Output of a DFT surrogate for real and hypothetical materials (not first-principles results).

Formula	Symmetry	Functional	Result
rhombohedral BiMn6Se5	R-3, #148	ML-r2SCAN meta-GGA	Pugh's ratio B/G 2.4
orthorhombic Ta2MnIr3	Cmmm, #65	ML-r2SCAN meta-GGA	spin polarisation at the Fermi level -24 %
Sn12H36I4O6S6Zn	R-3	ML-r²SCAN+rVV10 shifted to the HSE06 gap	real part of the refractive index for E ∥ c at 589 nm 2.2
monoclinic SnAl3	P2_1/m, #11	ML-r²SCAN+rVV10	interband contribution to ε2 at 1.25 eV 61